Rough figures, taken from calculations and perturbed at random

approximate HSE06 run on MgO (space group Fm-3m), -2 state of Cu_Mg–V_Mg pair, rock-salt, unpaired electrons: 1 (remark: The lowest form has the vacancy as far from the guest as the definition allows, so they may repel, and be kept together only by the definition) finished: migration barrier (in all three dimensions) = 2.52 eV
approximate r2SCAN run on quartz-type GeO2, Hf atom at an interstitial site with charge +4 finished: kinetic barrier to long-range diffusion (along [0 0 1]) = 1.34 eV